These calculated values have been blurred a little, so none is exact.

Approximate HSE06 hybrid DFT highest saddle-point energy for solute jumps for V_O-mediated F_O diffusion in α-quartz silicon(IV) oxide (q = +1) (remark: r2SCAN's barrier changed by +0.31 eV from the smaller supercell to the larger, so it may not be converged in the cell's size; The r2SCAN search in 72 sites also met a path whose top is at only about 4.1 eV; At the highest saddle the closed shell isn't the lowest electronic state): about 5.2 eV.
For V_Nb-mediated Ge_Nb diffusion in bcc columbium, the highest saddle-point energy for solute jumps expected from approximate r2SCAN meta-GGA is about 0.52 eV.
Here the highest saddle-point energy for solute jumps for Ge migration by the vacancy mechanism in ZrN (Fm-3m, rock-salt, on Zr's site, paired with a vacancy of Zr) is given by approximate r2SCAN meta-GGA as 0.44 eV.
With approximate r2SCAN meta-GGA, the highest saddle-point energy for solute jumps for Sn migration by the vacancy mechanism in TiSi2 (Fddd, C54, on Ti's site, paired with a vacancy of Ti) is 1.0 eV.
The approximate HSE06 hybrid DFT data give the highest saddle-point energy for solute jumps for N migration by the vacancy mechanism in HfSiO4 (I41/amd, zircon-type, on O's site, paired with a vacancy of O, charge -1) (remark: At the highest saddle the closed shell isn't the lowest electronic state) as about 3.98 eV.
As for V_Mg-mediated In_Mg diffusion in rock-salt magnesium monoxide (q = -1), the highest saddle-point energy for solute jumps with approximate r2SCAN meta-GGA comes out at 1.69 eV.
Approximate r2SCAN meta-GGA highest saddle-point energy for solute jumps for V_Pt-mediated Pd_Pt diffusion in fcc platinum: about 0.62 eV.
In the approximate r2SCAN meta-GGA description of V_Ti-mediated Au_Ti diffusion in hcp titanium, the highest saddle-point energy for solute jumps is 1.3 eV.
[approximate r2SCAN meta-GGA] The highest saddle-point energy for solute jumps for V_S-mediated O_S diffusion in zinc-blende ZnS (q = +2) is 1.83 eV.
The approximate r2SCAN meta-GGA prediction for the highest saddle-point energy for solute jumps of V_Pt-mediated W_Pt diffusion in fcc platinum is about 3.10 eV.
Approximate HSE06 hybrid DFT | C migration by the vacancy mechanism in MgO (Fm-3m, rock-salt, on O's site, paired with a vacancy of O, charge -2) | highest saddle-point energy for solute jumps | 4.74 eV
The approximate r2SCAN meta-GGA number for the highest saddle-point energy for solute jumps of V_C-mediated In_C diffusion in diamond-cubic carbon (q = -2, unpaired electrons: 1) (remark: r2SCAN's barrier changed by -0.86 eV from the smaller supercell to the larger, so it may not be converged in the cell's size) is 10.08 eV.
Note on V_Al-mediated Ti_Al diffusion in zinc-blende aluminium arsenide (q = -2): highest saddle-point energy for solute jumps with approximate HSE06 hybrid DFT is about 1.13 eV.
For V_O-mediated C_O diffusion in corundum aluminum(III) oxide (q = -2) (remark: At the highest saddle the closed shell isn't the lowest electronic state), approximate HSE06 hybrid DFT gives the highest saddle-point energy for solute jumps as about 3.83 eV.
For V_Au-mediated Ge_Au diffusion in fcc gold, we find the approximate r2SCAN meta-GGA highest saddle-point energy for solute jumps to be 0.3 eV.
Applied to V_Cd-mediated Al_Cd diffusion in zinc-blende cadmium(II) telluride (q = -1), approximate HSE06 hybrid DFT gives the highest saddle-point energy for solute jumps as 1.96 eV.
Going by approximate r2SCAN meta-GGA, the highest saddle-point energy for solute jumps for Ni migration by the vacancy mechanism in ZnTe (F-43m, zinc-blende, on Zn's site, paired with a vacancy of Zn, charge -2, unpaired electrons: 2) should be 0.92 eV.
